Rough figures, taken from calculations and perturbed at random

| crystal | space group | system | method | remark | result |
|---|---|---|---|---|---|
| α-Al₂O₃ | - | Zn–La complex (Zn(Al)–La(Al)) | approximate HSE06 | La_Al–Zn_Al(+3) may not be converged; the host may rearrange around La_Al–Zn_Al(+2); the host may rearrange around La_Al–Zn_Al(+3) | E(3+/2+) - E_VBM 0.65 eV |
| orthorhombic HfO₂ | Pca2₁ | Ta–La complex (Ta(Hf)–La(Hf)) | approximate HSE06 | - | E(-/3-) - E_VBM 5.24 eV |
| alpha-quartz SiO₂ | - | F–Ge complex (Fᵢ–Ge(Si)) | approximate HSE06 | Ge_Si–F_i(+1) can rearrange into a lower defect; Ge_Si–F_i can rearrange into a lower defect | E(+/0) - E_VBM 1.3 eV |
| 4H-SiC | - | F–vacancy complex (Fᵢ–v(Si)) | approximate HSE06 | v_Si–F_i can rearrange into a lower defect | E(-/2-) - E_VBM 2.33 eV |